crystal & functional & remark & interfacial work of separation [J m⁻²] \\
\hline
CaO(110) covered by Al₃Sc(111) & ML-r²SCAN+rVV10 & this method failed a lab check & 1.63 \\
ZnWO₄(010) covered by Au(001) & ML-r²SCAN+rVV10 & this method failed a lab check & 0.62 \\
Ni₂Si(210) covered by Pd(001) & ML-r²SCAN+rVV10 & this method failed a lab check & 4.04 \\
YAlO₃(001) covered by W(110) & ML-r²SCAN+rVV10 & this method failed a lab check & 2.00 \\
Fe(110) on B-ended ZrB2(0001) (aluminium diboride structure) & ML-r²SCAN+rVV10 & this method failed a lab check & 5.67 \\
Pb-terminated PbTiO₃(100) covered by In(101) & ML-r²SCAN+rVV10 & this method failed a lab check & 0.52 \\
Mg-terminated KMgF₃(001) covered by Cr(110) & ML-r²SCAN+rVV10 & this method failed a lab check & 0.59 \\
Ni(001) on Li3PO4(110) (lithiophosphate structure) & ML-r²SCAN+rVV10 & this method failed a lab check & 0.70 \\
K(110) on VB(111) (CrB structure) & ML-r²SCAN+rVV10 & this method failed a lab check & 1.16 \\
B-terminated HfB₂(0001) covered by Cu₃Au(111) & ML-r²SCAN+rVV10 & this method failed a lab check & 3.62 \\
Fe(110) on SrO(110) (rock salt structure) & ML-r²SCAN+rVV10 & this method failed a lab check & 1.71 \\
Ti₂N(101) covered by Ni(111) & ML-r²SCAN+rVV10 & this method failed a lab check & 3.63 \\
Pt(001) on TaN-ended Ta2N(10−11) (ε-Fe2N structure) & ML-r²SCAN+rVV10 & this method failed a lab check & 4.10 \\
TaB(101) covered by Na(110) & ML-r²SCAN+rVV10 & this method failed a lab check & 1.33 \\
CaO(001) covered by Au(001) & ML-r²SCAN+rVV10 & this method failed a lab check & 0.87 \\
Ir(111) on Si3N4(10−10) (α-silicon nitride structure) & ML-r²SCAN+rVV10 & this method failed a lab check & 2.38 \\
4H-structured SiC(112̄0) covered by Ag(111) & ML-r²SCAN+rVV10 & this method failed a lab check & 1.86 \\
CuPd(110) on TiSi2(111) (C54 structure) & ML-r²SCAN+rVV10 & this method failed a lab check & 3.43 \\
SrO(001) covered by W(110) & ML-r²SCAN+rVV10 & this method failed a lab check & 1.19 \\
LaGaO₃(010) covered by Ni(111) & ML-r²SCAN+rVV10 & this method failed a lab check & 2.28 \\
Ti-terminated Ti₂AlN(0001) covered by Ir(001) & ML-r²SCAN+rVV10 & this method failed a lab check & 6.59 \\
C54-structured TiSi₂(111) covered by Pd(001) & ML-r²SCAN+rVV10 & this method failed a lab check & 4.33 \\
Ta₃N₅(011) covered by Fe(110) & ML-r²SCAN+rVV10 & this method failed a lab check & 2.37 \\
Zn(0001) on B-ended Ta2B(001) (CuAl2 structure) & ML-r²SCAN+rVV10 & this method failed a lab check & 2.46 \\